ML-HSE06 gives monoclinic rubidium magnesium vanadium bromide RbMgVBr$_{6}$ [C2, no. 5] an estimated bandgap of 2.69 eV.
ML-HSE06+D3 predicts that rhombohedral aluminum telluride AlTe [R3m, no. 160] has an estimated bandgap of 1.42 eV.
ML-HSE06 gives Cu3Pd2O6 [R-3] an estimated bandgap of 0.36 eV.
ML-DD-r²SCANH with spin-orbit coupling predicts that rhombohedral Ga4 N44 P21 Ta3 [R-3m, no. 166] has an estimated bandgap of 2.50 eV.